Estimates, from a fitted model

For each compound: ML-estimated melting point [K]; ML-estimated highest phonon frequency [cm-1]; ML-estimated incompressibility [gigapascals]; ML-estimated modulus of rigidity [GPa]
Na8PbO6, 1230, 469, 57, 33.2
RbPO2, 838, 1025, 24, 12.1
Ba2As3, 1425, 231, 38, 20.2
La5Tb3, 1249, 124, 32, 16.3
Nd2P (I4/mcm), 1917, 237, 68, 36.3
Cl4SeO, 256, 807, 8, 4.58
AlZn3I9, 641, 337, 13, 7.1
LiCPO, 706, 1796, 21, 10.8
Fe2Se3, 1050, 276, 34, 18.4
K2MoBr6, 786, 263, 15, 6.7
Cd2N6, 659, 2025, 39, 15.5
BaSb2S6 (#5), 976, 389, 26, 12.9
Ho3Ga2, 1507, 191, 64, 35.3
Zn26Ru8In9, 1128, 260, 100, 55
ClO, 157, 908, 6.7, 4.23
Eu6SnAs4Cl6, 1253, 242, 39, 21.4
Na8Sr3Cu2F18, 1078, 526, 51, 26.1
Ba4Eu2Mn2Bi2O11, 1747, 563, 90, 46.7
Eu4Bi2Mo2Se13, 1271, 258, 48, 20.4
CoCr4NaO8, 2032, 699, 170, 66
Cs3AgF4, 794, 266, 28, 9.8
RbSbO2, 937, 640, 26, 13.4
Cs3ZnI5, 779, 147, 10, 5.3
PtBr2, 677, 252, 19, 8.7